Approximate values from a learned model for known or invented materials (not calculations)

With ML-r2SCAN with HSE06 band edges, we obtain for a Nb dopant on a Ti site in Ba₇Li₆LaTi₇As₁₇ (No. 11) (at the chemical potential limit most favorable to the defect) (remark: further charges may be stable) a defect formation enthalpy with the Fermi energy at midgap of 0.53 eV.